Learned estimates of DFT results for possibly hypothetical materials:

Within ML-r2SCAN+rVV10 with HSE06 band edges, R-3m BaNiF6(11-20) on Pm-3m CsCl(110) is found to have a band offset VBM(film) − VBM(substrate) of -2.78 eV.

Ba$_4$Sb$_2$O(001) grown on CeO$_2$(111) was studied in ML-r2SCAN+rVV10 with HSE06 band edges, where its band offset VBM(film) − VBM(substrate) equals 2.90 eV.

I4/mmm Ba2ZrS4(001) on I4/mcm SrS2(001) was studied in ML-r2SCAN+rVV10 with HSE06 band edges, where its band offset VBM(film) − VBM(substrate) equals 0.28 eV.

AlF$_3$(01$\bar{1}$2) grown on c-BN(100) was studied in ML-r2SCAN+rVV10 with HSE06 band edges, where its band offset VBM(film) − VBM(substrate) equals -4.83 eV.